Surrogate-model predictions

| formula | functional | remark | work of separation [J/m²] |
|---|---|---|---|
| tetragonal Ba2CaWO6(110) deposited on cubic NbRuSb(100) | ML-estimated r²SCAN+rVV10 | - | 1.6 |
| cubic AuZn(111) deposited on orthorhombic YGe(010) | ML-estimated r²SCAN+rVV10 | - | 2.4 |
| B2 VTc(111) deposited on trigonal Te(10-10) | ML-estimated r²SCAN+rVV10 | this method failed a lab check: work of separation | 3.2 |
| Pd(001) on CoSi(001) (FeSi structure) | ML-estimated r²SCAN+rVV10 | this method has passed no lab check, and failed one on pairs that react | 3.9 |
| monoclinic Nb6C5(11-1) deposited on L10 NbIr(101) | ML-estimated r²SCAN+rVV10 | - | 3.7 |
| hexagonal PdTe(0001) deposited on hexagonal Ru(10-10) | ML-estimated r²SCAN+rVV10 | - | 3.2 |
| tetragonal Sn(110) deposited on monoclinic TaSb2(10-1) | ML-estimated r²SCAN+rVV10 | - | 1.1 |
| fcc Au(110) deposited on fcc Ag(111) | ML-estimated r²SCAN+rVV10 | - | 2.3 |
| C15 NdMg2(111) deposited on cubic NbO(110) | ML-estimated r²SCAN+rVV10 | - | 2.2 |
| hcp Os(0001) deposited on hexagonal LaBr3(10-10) | ML-estimated r²SCAN+rVV10 | this method failed a lab check: work of separation | 0.5 |
| R-3m SrSn2As2(0001) on P3121 Se(10-10) | ML-estimated r²SCAN+rVV10 | this method failed a lab check: work of separation | 0.3 |
| tetragonal Ag4SiO4(110) deposited on rhombohedral MgPdF6(01-12) | ML-estimated r²SCAN+rVV10 | - | 1 |
| L12 NbRh3(100) deposited on cubic YH2(110) | ML-estimated r²SCAN+rVV10 | - | 2.7 |
| cubic LaB6(111) deposited on hexagonal TiB2(0001) | ML-estimated r²SCAN+rVV10 | - | 4.1 |
| rhombohedral Bi(0001) deposited on antifluorite Ir2P(110) | ML-estimated r²SCAN+rVV10 | - | 1.4 |
| hexagonal BaAg5(11-21) deposited on tetragonal NbP(001) | ML-estimated r²SCAN+rVV10 | - | 2.5 |
| Pmmn Cu3Sn(100) on Pm-3m MgAg(100) | ML-estimated r²SCAN+rVV10 | - | 1.9 |
| Pnma IrGe(001) on Cmc21 Si2N2O(100) | ML-estimated r²SCAN+rVV10 | this method failed a lab check: work of separation | 2 |
| hexagonal MnSb(10-10) deposited on WC-type MoP(10-11) | ML-estimated r²SCAN+rVV10 | - | 2.3 |
| monoclinic TaAs2(20-1) deposited on CsCl-type LiTl(100) | ML-estimated r²SCAN+rVV10 | - | 1.8 |
| cubic YZn(100) deposited on cubic Y2Ti2O7(100) | ML-estimated r²SCAN+rVV10 | this method failed a lab check: work of separation | 2.1 |
| Pnma SrCaGe(100) on P-3m1 MgBe2N2(0001) | ML-estimated r²SCAN+rVV10 | - | 0.4 |
| fcc Cu(100) deposited on tetragonal TaO2(101) | ML-estimated r²SCAN+rVV10 | - | 2 |
| hcp Os(0001) deposited on bcc Li(100) | ML-estimated r²SCAN+rVV10 | - | 2.8 |